Estimated by a model fitted to DFT

compound & theory & work of separation [J/m²] \\
\hline
Fm-3m Li2Se(110) on Pm-3m CsCl(110) & surrogate r2SCAN+rVV10 & 0.43 \\
rhombohedral NaErS$_2$(0001)/tetragonal SrO$_2$(001) & surrogate r2SCAN+rVV10 & 0.4 \\
Pm-3m Ti3AlN(100) on Pnma NiSi(011) & surrogate r2SCAN+rVV10 & 2.94 \\
orthorhombic PtSi(101)/hexagonal Mg(10$\bar{1}$0) & surrogate r2SCAN+rVV10 & 2.44 \\